Approximate values: calculated results with some random noise added.

Note on the junction between MgS and Zn₀.₈₁₂₅Cd₀.₁₈₇₅S₀.₅₆₂₅Te₀.₄₃₇₅ (substrate: GaAs(001)): valence band offset of MgS with respect to Zn₀.₈₁₂₅Cd₀.₁₈₇₅S₀.₅₆₂₅Te₀.₄₃₇₅ with approximate HSE06 with spin–orbit coupling is -2.55 eV.
This section concerns the junction between Al₀.₄₃₇₅In₀.₅₆₂₅As and In₀.₆₈₇₅Al₀.₁₈₇₅Ga₀.₁₂₅As₀.₁₂₅P₀.₈₇₅ (substrate: In₀.₅₆₂₅Al₀.₄₃₇₅As(001)), whose valence band offset of In₀.₅₆₂₅Al₀.₄₃₇₅As with respect to In₀.₆₈₇₅Al₀.₁₈₇₅Ga₀.₁₂₅As₀.₁₂₅P₀.₈₇₅ in approximate HSE06 with spin–orbit coupling is about 0.21 eV.
Property: valence band offset of AlAs₀.₅Sb₀.₅ with respect to In₀.₄₃₇₅Al₀.₄₃₇₅Ga₀.₁₂₅As; system: the junction between AlSb₀.₅As₀.₅ and In₀.₄₃₇₅Al₀.₄₃₇₅Ga₀.₁₂₅As (substrate: InP(001)); approximate HSE06 with spin–orbit coupling value: about 0.43 eV.
For Si0.96875Sn0.03125/Si0.75Ge0.25 on Si0.25Ge0.75(001), approximate HSE06 with spin–orbit coupling gives the valence band offset of Si₀.₉₆₈₇₅Sn₀.₀₃₁₂₅ with respect to Si₀.₇₅Ge₀.₂₅ as -0.09 eV.
